Estimates, from a fitted model

For each compound: ML-estimated volume per atom V₀ [Å^3]; ML-estimated formation enthalpy [eV/atom]
NpCuAsO: 15.57 -1.73
Cs3Th6Fe12P17: 19.88 -0.90
K2Al2U3: 31.8 -0.03
UP2O8: 14.71 -2.75
Ta2UTiO10: 13.33 -3.14
BiLiO5U: 14.30 -2.52
FeAgPa2O7: 12.95 -2.85
NaNpB5O12V: 11.31 -2.79